Estimates, from a fitted model

For each compound: ML-estimated heat conductivity [W/(m K)]; ML-estimated shear modulus μ [gigapascals]; ML-estimated Debye temperature [K]
Lu2S7Si2, 2.4 25.8 276
Ca0.55Sr0.45F2, 4.3 37.3 429
Mn0.97Fe0.005Ca0.015Co0.005CO3, 4.4 46.9 522
RbNiBi, 2.1 11.3 137
CeTiSbMo3O12, 2.0 52 417
HfSiSe4 (I4_1/amd), 1.8 28.0 238
Yb6ZnIn2S13, 1.6 27.3 259
Al2Ga4Te2S7, 2.0 23.0 280